Learned estimates of DFT results for known or invented materials.

When Li2ZnGeSe4 (Pc) (at 300 K) is calculated with ML-r²SCAN, the isotopically pure lattice thermal conductivity is 5.0 W/(m K).
We ran ML-r²SCAN on LaAlFeWN5 (P21/m) (temperature: 300) and found that its mean lattice thermal conductivity with one isotope of each element at 300 K by the Boltzmann equation in r2SCAN is 7.1 W/(m K).
When spinel zinc silicate (at 300 K) is calculated with ML-r2SCAN+U, the isotopically pure lattice thermal conductivity is 9.1 W/(m K).
When Ti3SiO6 (Cmcm) (at 300 K) is calculated with ML-r²SCAN, the isotopically pure lattice thermal conductivity is 14.4 W/(m K).
When PbTm2Se4 (Pnma) (at 300 K) is calculated with ML-r2SCAN+rVV10, the isotopically pure lattice thermal conductivity is 0.71 W/(m K).
When MnNi3H2O5 (P-1) (at 300 K) is calculated with ML-r2SCAN+U, the isotopically pure lattice thermal conductivity is 13.3 W/(m K).
We ran ML-r²SCAN on YAuF6 (P4/mnc) (at 300 K) and found that its isotopically pure lattice thermal conductivity is 2.49 W/(m K).
We ran ML-r2SCAN+U on ScV(PO4)2 (C2/m) (at 300 K) and found that its isotopically pure lattice thermal conductivity is 12.5 W/(m K).
When Ba22NaLi28P29 (Pm) (at 300 K) is calculated with ML-r²SCAN, the isotopically pure lattice thermal conductivity is 1.29 W/(m K).
We ran ML-r²SCAN on BaSr3Te3SeO16 (Pnma) (at 300 K) and found that its isotopically pure lattice thermal conductivity is 1.17 W/(m K).
We ran ML-r2SCAN+rVV10 on GeH2I2 (C2/m) (at 300 K) and found that its isotopically pure lattice thermal conductivity is 1.25 W/(m K).
We ran ML-r2SCAN+U on iron(III) niobate (FeNbO4) (R3) (at 300 K) and found that its isotopically pure lattice thermal conductivity is 5.6 W/(m K).
When Ga3O4 (Pbam) (at 300 K) is calculated with ML-r²SCAN, the isotopically pure lattice thermal conductivity is 6.0 W/(m K).
We ran ML-r²SCAN on K2CaPuO6 (Fm-3m) (at 300 K) and found that its isotopically pure lattice thermal conductivity is 3.4 W/(m K).
We ran ML-r²SCAN on TiSnS3 (Pnma) (temperature: 300) and found that its mean lattice thermal conductivity with one isotope of each element at 300 K by the Boltzmann equation in r2SCAN is 1.45 W/(m K).
When CaBe2Ge2P6 (P42mc) is calculated with ML-r²SCAN, the mean lattice thermal conductivity with one isotope of each element at 300 K by the Boltzmann equation in r2SCAN is 5.8 W/(m K).
We ran ML-r²SCAN on LiGe2N3 (Cmc21) and found that its mean lattice thermal conductivity with one isotope of each element at 300 K by the Boltzmann equation in r2SCAN is 57 W/(m K).
When GaRhZrO5 (Pbam) (at 300 K) is calculated with ML-r2SCAN+U, the isotopically pure lattice thermal conductivity is 10.0 W/(m K).
We ran ML-r²SCAN on LiNbZnO4 (P2/c) and found that its mean lattice thermal conductivity with one isotope of each element at 300 K by the Boltzmann equation in r2SCAN is 3.3 W/(m K).
When Sr2Mg2B2TeO10 (Cmce) (at 300 K) is calculated with ML-r²SCAN, the isotopically pure lattice thermal conductivity is 3.3 W/(m K).
We ran ML-r²SCAN on Na2Ti(BO3)2 (Cm) and found that its mean lattice thermal conductivity with one isotope of each element at 300 K by the Boltzmann equation in r2SCAN is 2.26 W/(m K).
When Ra3P14 (P21/c) is calculated with ML-r²SCAN, the mean lattice thermal conductivity with one isotope of each element at 300 K by the Boltzmann equation in r2SCAN is 0.57 W/(m K).
We ran ML-r2SCAN+rVV10 on Ge15SeS12O2 (R-3) (at 300 K) and found that its isotopically pure lattice thermal conductivity is 3.19 W/(m K).
When Mg2GaGeN (P21/m) is calculated with ML-r2SCAN+rVV10, the mean lattice thermal conductivity with one isotope of each element at 300 K by the Boltzmann equation in r2SCAN is 3.7 W/(m K).